- Be3Cd9Te8S4 [I-42m, #121]: ML-r2SCAN electron effective mass 0.162 m₀
- cesium perrhenate (CsReO4) [I41/a, #88]: ML-r2SCAN electron effective mass 3.4 m₀
- SrMo2O7 [Ama2, #40]: ML-r2SCAN electron effective mass 2.61 m₀
- Ca3H3Se2I3O7 [C2/c, #15]: ML-r2SCAN electron effective mass 2.26 m₀